Rough figures, taken from calculations and perturbed at random.

We report the approximate r2SCAN unrelaxed work of separation for the LuTa/a-Al2O3 interface (remark: a learned potential made the glass) as about 3.6 J/m².
Evaluating the valence offset (film less substrate) for RbLaO2(0001) [R-3m] with a BN(0001) [P6_3/mmc] overlayer with approximate r2SCAN+rVV10 with HSE06 band edges gives about -3.8 eV.
Turning to Sn for Si in plane 1 (site 3, with 2 Ti and 3 Si as neighbours) at a contact of amorphous Ti0.50Si0.50 on Si, sample 10, the approximate r2SCAN (VASP, relaxed) segregation energy from the bulk amounts to -0.32 eV.
Approximate HSE06 | the Si0.5Ge0.5/Si(111) heterointerface (remark: the alloy is an ordered stand-in) | conduction band offset (Si0.5Ge0.5 less Si) | about -0.1 eV
We report the approximate r2SCAN upper bound on the migration barrier (in all three dimensions) for diffusion of interstitial He in θ-aluminum(III) oxide (q = 0) as about 2.4 eV.
Method: approximate r2SCAN; property: top of the highest hop in which the guest moves; structure: diffusion of Sc-site Mg via Sc vacancies in bixbyite scandium sesquioxide (q = -4) (remark: The guest and the vacancy have formal charges of one sign, so they may repel, and be kept together only by the definition); value: 1.9 eV.
Checked the approximate r2SCAN partition energy (inside Ge less inside Si) for the Cu interstitial at the interface between Ge and the Si(110) substrate (1.59×10¹⁴ per cm²) (remark: another sort of site lies lower) and got 0.43 eV.
The predicted shift of the electron barrier for Si-site B at the junction of amorphous Ti0.50(Si,Ge)0.50 with Si0.5Ge0.5 (sample no. 6, layer 3, site no. 1, local environment: 2 Ge, 2 Si), using approximate HSE06+SOC, is about 0.47 eV.
Within the approximate PBE0 approximation, the transition level above valence band (+1/0) for the Li_Ga–Cl_O pair in monoclinic gallium sesquioxide takes the value 1.1 eV.
We consider the crystalline Zr3NbC4/a-Al2O3 interface, interfacial oxygen 4.5 nm⁻² (remark: a learned potential made the glass), for which the approximate r2SCAN unrelaxed work of separation is 2.7 J/m².
Our approximate r2SCAN+rVV10 with HSE06 band edges estimate of the hole barrier for Fddd TiGe2(010) on F-43m GaSb(111)A (remark: this method failed a lab check: a barrier's change between two metals on one substrate) is 0.2 eV.
Approximate r2SCAN predicts the transition level above valence band (-1/-2) for Sr on Zr's site next to Ta on Zr's site in monoclinic ZrO2 (P21/c) to be 4.16 eV.
The approximate r2SCAN number for the migration barrier (in all three dimensions) of Co migration by the vacancy mechanism in Nb (Im-3m, bcc, on Nb's site, paired with a vacancy of Nb) is 1.38 eV.
Modelling the H_i–v_O pair in hafnon (hafnium(IV) silicate) with approximate HSE06, one finds that the binding energy (positive if they attract) (v_O(0) + H_i(-1) → v_O–H_i(-1)) is about 0.66 eV.
The approximate r2SCAN functional places the migration barrier (in all three dimensions) for diffusion of interstitial W in diamond-cubic elemental silicon (q = +1, unpaired electrons: 1) (remark: If the spin changes on the way, to 3 unpaired electrons, the barrier in r2SCAN could be as low as 2.05 eV; If the spin changes on the way, to 3 unpaired electrons, the barrier in HSE06 could be as low as 1.92 eV) at 2.35 eV.
The entry for a film of Ir(111) [Fm-3m] on Sb2Te3(0001) [R-3m] (remark: this method failed a lab check: work of separation) records the approximate r2SCAN+rVV10 work of separation as 1.49 J/m².
Here the hole barrier from the lower sheet into the upper for the GaS/SnSe2 vdW heterojunction (remark: this method failed a lab check: barrier for holes) is given by approximate r2SCAN+rVV10 with HSE06 band edges as about -0.1 eV.
